ML estimates for real and hypothetical materials.

Calculations on H at an interstitial site (H_i) in O3SnZn (R-3, rhombohedral) with ML-DD-RSH-CAM (remark: further charges may be stable) yield a transition level above valence band (+1/0) of 4.66 eV.

With ML-r2SCAN with HSE06 band edges, we obtain for an O interstitial (O_i) in As4BaO14SnZn2 (C2/c, monoclinic) (remark: further charges may be stable) a transition level above valence band (+1/0) of 1.29 eV.

With ML-DD-RSH-CAM, we obtain for an O vacancy (V_O) in C2CaN2O2 (R3c, rhombohedral) (remark: further charges may be stable) a transition level above valence band (+1/0) of 3.12 eV.

Calculations on Ni on P's site in CdP2 (P43212) with ML-r2SCAN with HSE06 band edges (remark: further charges may be stable) yield a transition level above valence band (+1/0) of 0.48 eV.